Learned estimates of DFT results for possibly hypothetical materials:

At the ML-r2SCAN level, the (001) surface plane of Na2La2Cu(BO3)3 (space group Amm2, #38) shows an E_vac − E_VBM of 3.30 eV.
At the ML-r2SCAN+rVV10 level, the (001) surface plane of Ba2Sr2BiSbTe (space group P2_12_12_1, #19) shows an E_vac − E_VBM of 3.12 eV.